Estimates, from a fitted model

Columns: ML-estimated bulk modulus B [GPa]; ML-estimated enthalpy of formation [eV/atom]
CrGd2Ba3O9 | 109 -3.10
Tb2BiO4 | 105 -3.00
CoCrFeAl0.94F0.06 | 182 -0.24
Hf0.26Ti0.74C | 239 -0.98
InAl2Ta4 | 171 -0.23
K0.96Na1.04MgC2O6 | 57 -2.14
Cu2Sr3 (space group R-3) | 21.4 -0.08
FeBr3O9 | 33.0 -0.25
Ba0.92Ni4Sb4.8Sn7.2 | 84 -0.33
BiFeTeO6 | 142 -1.40
SrZnSi2O6 | 99 -3.02
Ir4Ni | 314 0.03
GaSmO3 | 185 -3.09
Mo2Te5 | 36.4 -0.23
AuAlMg | 90 -0.49
Fe0.93Ni0.07 | 150 0.00